Machine-learning estimates, not calculations

Ag on the Hf sublattice with the Sr_Hf substitutional defect as its nearest neighbour in polar orthorhombic HfO2 was studied in ML-HSE06, where its charge-neutral pair binding energy equals 1.03 eV.
Ca in place of one Ga atom beside As replacing a Ga atom in zinc-blende GaAs was studied in ML-HSE06, where its binding energy (positive if they attract) (Fermi level at the valence band's top) equals 0.7 eV.
A Li_i interstitial beside a Be_i interstitial in Ge-I was studied in estimated HSE06, where its binding energy (positive if they attract) (Be_i(0) + Li_i(+1) → Be_i–Li_i(+1)) equals 0.51 eV.
Within surrogate HSE06, the P_Si-Sc_Si pair in 3C-SiC is found to have a stabilization energy of the pair in P_Si(+1) + Sc_Si(0) → P_Si–Sc_Si(+1) of 0.24 eV.
Within ML-HSE06, an extra, interstitial C atom beside an O atom occupying a C site in diamond (remark: shallow levels aren't counted) is found to have a transition level above valence band (+1/0) of 1.33 eV.
Within ML-predicted HSE06, a complex of an oxygen vacancy and a vacancy on the zirconium site in monoclinic ZrO2 (P21/c) is found to have a stabilization energy of the pair in v_O(+2) + v_Zr(-1) → v_O–v_Zr(+1) of 1.83 eV.
Within surrogate HSE06, migration of interstitial silver in GaN (P63mc) (wurtzite, charge +1) is found to have an energy barrier for diffusion (excluding formation) of 0.83 eV.
A nearest-neighbor pair of a W atom occupying a Zn site and Be replacing a Zn atom in zinc-blende ZnS (F-43m) was studied in surrogate HSE06, where its binding energy for E_F pinned at mid-gap equals 0.16 eV.